Estimated by a model fitted to DFT

compound & space group & case & method & remark & result \\
\hline
HfO2 & Pca21 & Fe on Hf's site next to Lu on Hf's site & ML-predicted HSE & - & binding energy (positive if they attract) (Fe_Hf(-1) + Lu_Hf(-1) → Fe_Hf–Lu_Hf(-2)) -0.09 eV \\
corundum (aluminum(III) oxide) & - & O vacancy defect neighboring a C interstitial & surrogate HSE & shallow levels aren't counted & transition level below conduction band (+1/0) 3.89 eV \\
4H-carborundum & - & Si-site B neighboring Si-site Mg & surrogate HSE & shallow levels aren't counted & transition level above valence band (-1/-2) 1.2 eV \\
monoclinic gallium sesquioxide & - & Ga-site Mo neighboring a H interstitial & ML-HSE & - & binding energy (positive if they attract) (Mo_Ga(+3) + H_i(+1) → Mo_Ga–H_i(+4)) -0.99 eV \\